Na3Li2Rh5O10 in P21/c by ML-r2SCAN+U => electronic permittivity 6.08
Li8Al3ClF16 in P2_1/c by ML-HSE => electronic permittivity 1.99
Ca(N3)2 (calcium diazide) in Fddd by ML-r²SCAN => electronic permittivity by r2SCAN 2.98
RbNaTiSe3 (rubidium sodium titanium selenide) in C2/c by ML-r²SCAN => electronic permittivity by r2SCAN 5.55
Rb2Ca3Si2OsS8O5 in P2_1/c by ML-r2SCAN+U and HSE06 => electronic permittivity 3.73
K2FeO4 in Pnma by ML-HSE => electronic permittivity 2.81
BiO(PO3) in Aem2 by ML-HSE => electronic permittivity 3.68
Cu3VSe2S2 in Cmm2 by ML-HSE => electronic permittivity 6.40
Na3FeO3 (sodium iron oxide) in Cc by ML-r2SCAN+U and HSE06 => electronic permittivity 2.89
BaBS3 in P2_1/c by ML-r2SCAN and r2SCAN+rVV10 => electronic permittivity 4.45
Ca2Al6O11 (calcium aluminum oxide) in Pnnm by ML-HSE => electronic permittivity 2.81
FrCs2Rb6Gd3F18 in P1 by ML-r²SCAN => electronic permittivity 2.10
Al4MoWO12 (aluminum molybdenum tungsten oxide) in P2_13 by ML-HSE => electronic permittivity 3.12
NdZnAsO in R-3m by ML-HSE => electronic permittivity 8.2
LaScO3 (lanthanum scandium oxide) in R-3 by ML-HSE06, on the structure from r2SCAN+U => electronic permittivity 4.03
KPrMo2O8 (potassium praseodymium molybdenum oxide) in C2/c by ML-HSE06, on the structure from r2SCANh => electronic permittivity in HSE06 3.71
AgMgAlTe3 (silver magnesium aluminum telluride) in Cm by ML-r²SCAN => electronic permittivity 6.67
AgCdAsS3 in Cc by ML-r²SCAN => electronic permittivity 7.17
Zn3MoO6 (zinc molybdenum oxide) in R-3 by ML-HSE => electronic permittivity 4.98
Zr5WO13 (zirconium tungsten oxide) in P2_1/c by ML-HSE => electronic permittivity 4.65
Ba2MnS2OF2 in Pnma by ML-HSE => electronic permittivity 4.38
AgZn2GaS4 (silver zinc gallium sulfide) in P-3 by ML-PBEsol+U => electronic permittivity 6.15
CuBe2GaS4 (copper beryllium gallium sulfide) in Cm by ML-r²SCAN => electronic permittivity by r2SCAN 6.15
K2LiCr(CN)6 in Fm-3m by ML-HSE => electronic permittivity 2.41
KNa2BrO in Pm-3m by ML-HSE => electronic permittivity 2.69
TaNbNi2O6 (tantalum niobium nickel oxide) in R3 by ML-r2SCAN+U and HSE06 => electronic permittivity 6.30
YVO4 in Cmc21 by ML-r²SCAN => electronic permittivity 5.08
Ho2MgGeTe6 in Pmc2_1 by ML-HSE => electronic permittivity 9.2
CaTh4(PO4)6 in P1 by ML-r²SCAN => electronic permittivity by r2SCAN 3.04
SbPO5 in C2/c by ML-r²SCAN => electronic permittivity by r2SCAN 3.00
Y3InSe6 in Cmc21 by ML-r²SCAN => electronic permittivity by r2SCAN 7.10
LaNdO3 in P21 by ML-HSE => electronic permittivity 3.83